{"formula": "interface between Mo(110) and La-ended La2SiO5(010) (X1 oxyorthosilicate structure)", "xc": "ML-r²SCAN+rVV10 with HSE06 band edges", "electron barrier [eV]": 1.98}
{"formula": "interface between Os(0001) and PbWO4(101) (scheelite structure)", "xc": "ML-r²SCAN+rVV10 with HSE06 band edges", "electron barrier [eV]": 1.98}
{"formula": "interface between Co(0001) and ThO2(111) (fluorite structure)", "xc": "ML-r²SCAN+rVV10 with HSE06 band edges", "electron barrier [eV]": 2.36}
{"formula": "interface between V(110) and Sc2Si2O7(111) (thortveitite structure)", "xc": "ML-r²SCAN+rVV10 with HSE06 band edges", "electron barrier [eV]": 1.76}
{"formula": "interface between Ag(001) and KMgF3(110) (cubic perovskite structure)", "xc": "ML-r²SCAN+rVV10 with HSE06 band edges", "electron barrier [eV]": 3.33}
{"formula": "interface between CuPd(110) and YAlO3(001) (orthorhombic perovskite structure)", "xc": "ML-r²SCAN+rVV10 with HSE06 band edges", "electron barrier [eV]": 3.94}
{"formula": "interface between Pt3Sn(111) and SrMoO4(001) (scheelite structure)", "xc": "ML-r²SCAN+rVV10 with HSE06 band edges", "electron barrier [eV]": 1.35}
{"formula": "interface between Cu(111) and SiO2(001) (α-cristobalite structure)", "xc": "ML-r²SCAN+rVV10 with HSE06 band edges", "electron barrier [eV]": 3.45}
{"formula": "Na(110) on SiC(110) (zinc blende structure)", "xc": "ML-r²SCAN+rVV10 with HSE06 band edges", "electron barrier [eV]": 0.48}
{"formula": "interface between Pb(001) and YF3(010) (β-YF3 structure)", "xc": "ML-r²SCAN+rVV10 with HSE06 band edges", "electron barrier [eV]": 3.46}
{"formula": "CuPd(110) on SiO2(100) (rutile structure)", "xc": "ML-r²SCAN+rVV10 with HSE06 band edges", "electron barrier [eV]": 2.50}
{"formula": "interface between Pt(001) and BaWO4(101) (scheelite structure)", "xc": "ML-r²SCAN+rVV10 with HSE06 band edges", "electron barrier [eV]": 3.26}
{"formula": "Rh(001) on KCl(110) (rock salt structure)", "xc": "ML-r²SCAN+rVV10 with HSE06 band edges", "electron barrier [eV]": 2.57}
{"formula": "interface between Re(0001) and YOF(0001) (rhombohedral oxyfluoride structure)", "xc": "ML-r²SCAN+rVV10 with HSE06 band edges", "electron barrier [eV]": 2.97}
{"formula": "interface between W(110) and Ga2O3(010) (β-gallia structure)", "xc": "ML-r²SCAN+rVV10 with HSE06 band edges", "electron barrier [eV]": 0.57}
{"formula": "interface between La(111) and CaSnO3(001) (orthorhombic perovskite structure)", "xc": "ML-r²SCAN+rVV10 with HSE06 band edges", "electron barrier [eV]": 0.06}